amorphous 50.8SiO2–43.4ZrO2–5.8Nb2O5 (mol%) by ML-r²SCAN+rVV10 (remark: a learned potential made the glass) → modulus of elasticity 82 GPa